Crystal	Functional	Remark	Separation work [J m⁻²]
S-ended Ti2SC(0001) (211 MAX structure)–Rh(111) interface	ML-r2SCAN+rVV10	this method failed a lab check	2.45